None of the values below was calculated or measured; each is a machine-learned estimate of what the named method would yield. Some random noise has been added.

Q: What is the surrogate r2SCAN segregation energy for one In atom in place of a host Ge atom placed at the Zn-on-Ge(001) interface (remark: an idealized interface)? A: about -1.10 eV.
The surrogate r2SCAN dopant segregation energy (best interface site relative to the semiconductor interior, negative if the interface is preferred) for ScAs on Si(001) with a single W interstitial at the interface (remark: an idealized interface) is -1.69 eV.
Within surrogate r2SCAN, the bulk-to-interface transfer energy (dopant energy at the best interface site minus that in the semiconductor) for an interface between Hf5Ge3 and Si(001) containing substitutional Zn on the Si site (remark: an idealized interface) comes to -1.8 eV.
In this work, the segregation energy (minimum dopant energy over interface sites minus its energy within the semiconductor) for Nb at an interstitial site located at the Ge(110)/RhSi boundary (remark: an idealized interface) at the surrogate r2SCAN level is -3.0 eV.
Next is interstitial O at the boundary between Si(111) and a film of Hf5Si3 (remark: an idealized interface), where surrogate r2SCAN puts the segregation energy (dopant energy at the best interface site minus that inside the semiconductor) at -0.71 eV.
For the segregation energy (negative when the best interface site is more stable than a site inside the semiconductor) for Sb substituting for Ge at the interface of Ge(001) with an overlayer of amorphous TiO2 (remark: an idealized interface; a learned potential made the glass), the surrogate r2SCAN value is about -0.3 eV.
